Output of a DFT surrogate for possibly hypothetical materials

ML-r2SCAN run on a-SiO2/a-HfO2 (oxide layer: 50% Ba + 50% Lu, 10.9×10¹⁴ cations/cm²) (remark: a learned potential made the glass; this method failed a lab check; the HfO2 is largely crystalline) finished: threshold shift = -0.869 V
ML-r2SCAN run on amorphous SiO2/HfO2 with an oxide layer of 75% Li and 25% Ta (remark: a learned potential made the glass; this method failed a lab check; the HfO2 is largely crystalline) finished: threshold shift = -0.818 V
ML-r2SCAN run on amorphous SiO2/HfO2 with an oxide layer of 75% Eu and 25% Te (remark: a learned potential made the glass; this method failed a lab check; the HfO2 is largely crystalline) finished: threshold shift = -0.476 V
ML-r2SCAN run on amorphous SiO2/HfO2 with an oxide layer of 75% Ra and 25% Lu (remark: a learned potential made the glass; this method failed a lab check; the HfO2 is largely crystalline) finished: threshold shift = -0.906 V